According to ML-r2SCAN with HSE06 band edges, a potassium atom occupying a barium lattice site in Ba2GaNbO6 (Fm-3m, no. 225) (remark: further charges may be stable) has a (0/-1) thermodynamic transition level above the valence band edge of 0.52 eV.
At the ML-DD-RSH-CAM level, a selenium vacancy defect in Cs3K3Se4Te2 (P-62m, no. 189) (remark: further charges may be stable) shows a (0/-1) thermodynamic transition level above the valence band edge of 2.25 eV.
According to ML-HSE06, a carbon atom occupying a nitrogen lattice site in Mg2N3Ta (C2/m, no. 12) (remark: further charges may be stable) has a (0/-1) thermodynamic transition level above the valence band edge of 0.33 eV.
According to ML-HSE06, a selenium vacancy defect in BaIr2Se4 (Fddd, no. 70) (remark: further charges may be stable) has a (0/-1) thermodynamic transition level above the valence band edge of 1.14 eV.